{"formula": "Rb3MnH5", "sg": "I4/mcm", "case": "(110) surface, from the bulk band edges", "xc": "ML-DFT-HSE06", "ionisation energy [eV]": 4.35}